Estimates from a network trained on simulations for possibly hypothetical materials (not calculations)

AlZn10CuSi12 (space group P2/m) by ML-r²SCAN -> rms band velocity at the Fermi level 7.70 ×10⁵ m/s
YVRu₆ (space group P4/mmm) by ML-r²SCAN -> rms band velocity at the Fermi level 3.69 ×10⁵ m/s
LuZnGa (space group Cmcm) by ML-r²SCAN -> rms band velocity at the Fermi level 6.26 ×10⁵ m/s
DyLu3Mn12Si4 (space group Fmm2) by ML-r²SCAN -> rms band velocity at the Fermi level 1.37 ×10⁵ m/s
Co₇ZnCa₄ (space group P3̄m1) by ML-r²SCAN -> rms band velocity at the Fermi level 3.72 ×10⁵ m/s
Sr₄Ti₅Pt₄Au (space group P2₁/m) by ML-r²SCAN -> rms band velocity at the Fermi level 2.06 ×10⁵ m/s
MgAg2Zn (space group P4/mmm) by ML-r²SCAN -> rms band velocity at the Fermi level 13.8 ×10⁵ m/s
Pt₄RhAg₃ (space group P4/mmm) by ML-r²SCAN -> rms band velocity at the Fermi level 5.60 ×10⁵ m/s
Be₅Ag₂Ru₃S₁₀ (space group Pmma) by ML-r²SCAN+rVV10 -> rms band velocity at the Fermi level 2.43 ×10⁵ m/s
MgLaCu₂O₅ (space group P4/mmm) by ML-r²SCAN -> rms band velocity at the Fermi level 4.75 ×10⁵ m/s
Sc₆B₃O (space group P2₁/m) by ML-r²SCAN -> rms band velocity at the Fermi level 1.60 ×10⁵ m/s
Fe₃Si₃Tc₆Te₄Pt₆ (space group P4̄2m) by ML-r²SCAN -> rms band velocity at the Fermi level 2.10 ×10⁵ m/s
La₂SeP₄ (space group P2₁/m) by ML-r²SCAN -> rms band velocity at the Fermi level 4.01 ×10⁵ m/s
Ir₂Cu₉ (space group Pm) by ML-r²SCAN -> rms band velocity at the Fermi level 4.28 ×10⁵ m/s
NbFeBi14 (space group P4/mmm) by ML-r²SCAN -> rms band velocity at the Fermi level 4.75 ×10⁵ m/s
La₂PdRh₅ (space group Cmcm) by ML-r²SCAN -> rms band velocity at the Fermi level 3.10 ×10⁵ m/s